Neural-network predictions for materials that may not exist (not simulated directly)

* glassy Ag44Se38In18: ML-r²SCAN with HSE06's shift (remark: a learned potential made the glass; this method failed a lab check) estimated Eg (Tauc) 1.04 eV
* glassy Zr0.62La0.38O0.89N0.62: ML-r²SCAN with HSE06's shift (remark: a learned potential made the glass; this method failed a lab check) estimated Eg (Tauc) 3.14 eV